crystal & symmetry & method & remark & result \\
\hline
NbTc/HfO$_2$ interface & - & ML-r2SCAN meta-GGA & a learned potential made the glass; this method failed a lab check & effective work function 3.86 eV \\
Cu-Ta-Al glass (41 at.% Ta and 5 at.% Al, balance Cu) & - & ML-r2SCAN meta-GGA & a learned potential made the glass & density 12.51 g/cm³ \\
In$_5$Cd & C2/m, #12 & ML-r2SCAN meta-GGA & - & shear modulus 7.1 GPa \\
KTa0.5Sb0.5O3/SrTiO3 on PbSn0.5Ti0.5O3(001) & - & an ML model of a dielectric-dependent hybrid + spin-orbit coupling & this method failed a lab check & electron barrier from the first layer into the second -0.96 eV \\